Estimates for ideal, clean interfaces

According to estimated r2SCAN+rVV10, a Li(110) [Im-3m]/RaF2(111) [Fm-3m] stack (remark: this method failed a lab check: work of separation) has an interfacial work of separation of 0.52 J m⁻².
At the estimated r2SCAN+rVV10 level, a LaS(100) [Fm-3m]/Ti2O(0001) [P-3m1] stack shows an interfacial work of separation of 2.02 J m⁻².